A fitted model's guesses for materials that may not exist.

[an ML model of a dielectric-dependent hybrid + SOC] interface of β-AlGa0.75In0.25O3 with β-Al0.25In0.25Ga1.5O3 grown on β-Al0.5Ga1.5O3(010) (remark: this method failed a lab check): conduction band discontinuity ΔEc (positive if higher in β-Al0.25In0.25Ga1.5O3) = -0.65 eV
[an ML model of a dielectric-dependent hybrid + SOC] SrHfO3/LaAl0.5Sc0.5O3 on LSAT(001) (remark: this method failed a lab check): conduction band discontinuity ΔEc (positive if higher in LaAl0.5Sc0.5O3) = 0.44 eV
[an ML model of a dielectric-dependent hybrid + SOC] interface of β-Ga0.75Al1.25O3 with β-Al0.75In0.5Ga0.75O3 grown on β-Al1.5In0.5O3(−201) (remark: this method failed a lab check): conduction band discontinuity ΔEc (positive if higher in β-Al0.75In0.5Ga0.75O3) = -0.80 eV
[an ML model of a dielectric-dependent hybrid + SOC] interface of Pb0.5Sr0.5HfO3 with KTaO3 grown on BaTiO3(001) (remark: this method failed a lab check): conduction band discontinuity ΔEc (positive if higher in KTaO3) = -1.16 eV
[an ML model of a dielectric-dependent hybrid + SOC] interface of KTaO3 with Pb0.5Ca0.5SnO3 grown on BaTiO3(001) (remark: this method failed a lab check): conduction band discontinuity ΔEc (positive if higher in Ca0.5Pb0.5SnO3) = 0.43 eV
[an ML model of a dielectric-dependent hybrid + SOC] interface of β-In0.25Al0.75GaO3 with β-Al2S3 grown on β-AlIn0.25Ga0.75O3(001) (remark: this method failed a lab check): conduction band discontinuity ΔEc (positive if higher in β-Al2S3) = -0.28 eV
[an ML model of a dielectric-dependent hybrid + SOC] KNbO3/YInO3 on AgTaO3(001) (remark: this method failed a lab check): conduction band discontinuity ΔEc (positive if higher in YInO3) = 2.11 eV
[an ML model of a dielectric-dependent hybrid + SOC] interface of Na0.5K0.5TaO3 with CaSnO3 grown on LaGa0.25Sc0.75O3(001) (remark: this method failed a lab check): conduction band discontinuity ΔEc (positive if higher in CaSnO3) = 0.33 eV
[an ML model of a dielectric-dependent hybrid + SOC] interface of SrTi0.5Zr0.5O3 with La0.5Bi0.5Ga0.25Sc0.75O3 grown on BaTi0.5Ge0.5O3(001) (remark: this method failed a lab check): conduction band discontinuity ΔEc (positive if higher in La0.5Bi0.5Ga0.25Sc0.75O3) = 0.22 eV
[an ML model of a dielectric-dependent hybrid + SOC] interface of SrSn0.75Zr0.25O3 with SrHfO3 grown on SrHfO3(001) (remark: this method failed a lab check): conduction band discontinuity ΔEc (positive if higher in SrHfO3) = 1.28 eV
[an ML model of a dielectric-dependent hybrid + SOC] interface of β-Ga0.5Al1.5O3 with β-Ga0.75Al1.25O3 grown on β-Al1.5Ga0.5O3(001) (remark: this method failed a lab check): conduction band discontinuity ΔEc (positive if higher in β-Al1.25Ga0.75O3) = -0.19 eV
[an ML model of a dielectric-dependent hybrid + SOC] interface of KNb0.5Ta0.5O3 with AgSbO3 grown on Ba0.5Pb0.5Hf0.25Ti0.75O3(001) (remark: this method failed a lab check): conduction band discontinuity ΔEc (positive if higher in AgSbO3) = -1.72 eV
[an ML model of a dielectric-dependent hybrid + SOC] interface of Bi0.5La0.5ScO3 with SrSn0.5Zr0.5O3 grown on CaZrO3(001) (remark: this method failed a lab check): conduction band discontinuity ΔEc (positive if higher in SrZr0.5Sn0.5O3) = 1.65 eV
[an ML model of a dielectric-dependent hybrid + SOC] interface of BaGeO3 with NaSbO3 grown on SrTiO3(001) (remark: this method failed a lab check): conduction band discontinuity ΔEc (positive if higher in NaSbO3) = 0.69 eV
[an ML model of a dielectric-dependent hybrid + SOC] interface of NaTaO3 with Ca0.5Sr0.5ZrO3 grown on KTaO3(001) (remark: this method failed a lab check): conduction band discontinuity ΔEc (positive if higher in Sr0.5Ca0.5ZrO3) = 1.61 eV
[an ML model of a dielectric-dependent hybrid + SOC] interface of SrZrO3 with Ca0.5Ba0.5TiO3 grown on K0.5Na0.5TaO3(001) (remark: this method failed a lab check): conduction band discontinuity ΔEc (positive if higher in Ba0.5Ca0.5TiO3) = -1.80 eV
[an ML model of a dielectric-dependent hybrid + SOC] β-Al0.25In0.5Ga1.25O3/β-Al1.5In0.25Ga0.25O3 on β-Al0.5In0.5GaO3(−201) (remark: this method failed a lab check): conduction band discontinuity ΔEc (positive if higher in β-Al1.5In0.25Ga0.25O3) = 0.84 eV
[an ML model of a dielectric-dependent hybrid + SOC] interface of β-Ga1.75Al0.25O3 with β-In0.5Al0.5GaO3 grown on β-Ga2O3(010) (remark: this method failed a lab check): conduction band discontinuity ΔEc (positive if higher in β-Al0.5In0.5GaO3) = -0.36 eV
[an ML model of a dielectric-dependent hybrid + SOC] interface of Na0.5K0.5SbO3 with Sr0.5Ba0.5TiO3 grown on Y0.5Bi0.5ScO3(001) (remark: this method failed a lab check): conduction band discontinuity ΔEc (positive if higher in Ba0.5Sr0.5TiO3) = 1.91 eV
[an ML model of a dielectric-dependent hybrid + SOC] interface of β-Ga1.75In0.25O3 with β-Ga1.25Al0.75O3 grown on β-Al0.25In0.25Ga1.5O3(001) (remark: this method failed a lab check): conduction band discontinuity ΔEc (positive if higher in β-Al0.75Ga1.25O3) = 0.73 eV
[an ML model of a dielectric-dependent hybrid + SOC] interface of Pb0.5Sr0.5SnO3 with K0.5Na0.5Ta0.75Nb0.25O3 grown on SrHfO3(001) (remark: this method failed a lab check): conduction band discontinuity ΔEc (positive if higher in K0.5Na0.5Ta0.75Nb0.25O3) = -0.17 eV
[an ML model of a dielectric-dependent hybrid + SOC] interface of Pb0.5Ca0.5TiO3 with Na0.5K0.5SbO3 grown on SrHfO3(001) (remark: this method failed a lab check): conduction band discontinuity ΔEc (positive if higher in K0.5Na0.5SbO3) = -1.84 eV
[an ML model of a dielectric-dependent hybrid + SOC] interface of BaGe0.75Zr0.25O3 with Bi0.5La0.5LuO3 grown on KNbO3(001) (remark: this method failed a lab check): conduction band discontinuity ΔEc (positive if higher in La0.5Bi0.5LuO3) = 1.49 eV
[an ML model of a dielectric-dependent hybrid + SOC] SrHf0.5Ti0.5O3/AgNb0.75Sb0.25O3 on SrHf0.5Ti0.5O3(001) (remark: this method failed a lab check): conduction band discontinuity ΔEc (positive if higher in AgNb0.75Sb0.25O3) = -1.40 eV
[an ML model of a dielectric-dependent hybrid + SOC] interface of β-Ga1.75In0.25O3 with β-Al0.25In0.25Ga1.5O3 grown on β-Al0.5Ga1.5O3(001) (remark: this method failed a lab check): conduction band discontinuity ΔEc (positive if higher in β-Al0.25In0.25Ga1.5O3) = 0.18 eV
[an ML model of a dielectric-dependent hybrid + SOC] interface of β-Al1.25In0.25Ga0.5O3 with β-Ga0.5Al1.5O3 grown on β-Al1.5In0.5O3(−201) (remark: this method failed a lab check): conduction band discontinuity ΔEc (positive if higher in β-Al1.5Ga0.5O3) = 0.40 eV
[an ML model of a dielectric-dependent hybrid + SOC] interface of SrSn0.75Hf0.25O3 with SrZrO3 grown on SrTiO3(001) (remark: this method failed a lab check): conduction band discontinuity ΔEc (positive if higher in SrZrO3) = 0.45 eV
[an ML model of a dielectric-dependent hybrid + SOC] interface of Ca0.5Ba0.5TiO3 with CaSnO3 grown on BaTiO3(001) (remark: this method failed a lab check): conduction band discontinuity ΔEc (positive if higher in CaSnO3) = 0.47 eV
[an ML model of a dielectric-dependent hybrid + SOC] β-Al1.5Ga0.5O3/β-Al1.25In0.25Ga0.5O3 on β-AlGaO3(−201) (remark: this method failed a lab check): conduction band discontinuity ΔEc (positive if higher in β-Al1.25In0.25Ga0.5O3) = -0.52 eV
[an ML model of a dielectric-dependent hybrid + SOC] interface of β-Ga1.5Al0.5O3 with β-Al1.25In0.5Ga0.25O3 grown on β-Al0.5In0.25Ga1.25O3(001) (remark: this method failed a lab check): conduction band discontinuity ΔEc (positive if higher in β-Al1.25In0.5Ga0.25O3) = 0.11 eV
[an ML model of a dielectric-dependent hybrid + SOC] interface of β-Ga0.5Al1.5O3 with β-Al0.5In0.25Ga1.25O3 grown on β-Ga2O3(−201) (remark: this method failed a lab check): conduction band discontinuity ΔEc (positive if higher in β-Al0.5In0.25Ga1.25O3) = -0.93 eV
[an ML model of a dielectric-dependent hybrid + SOC] interface of AgSb0.75Ta0.25O3 with Pb0.5Ca0.5ZrO3 grown on NdGaO3(001) (remark: this method failed a lab check): conduction band discontinuity ΔEc (positive if higher in Ca0.5Pb0.5ZrO3) = 2.74 eV